compound & method & remark & p-type Schottky barrier [eV] \\
\hline
Nb5Sb4/diamond(111) interface & ML-r²SCAN with HSE06 band edges & this method failed a lab check & 1.32 \\
ScRe2/β-Ga2O3(100) interface & ML-r²SCAN with HSE06 band edges & this method failed a lab check & 4.05 \\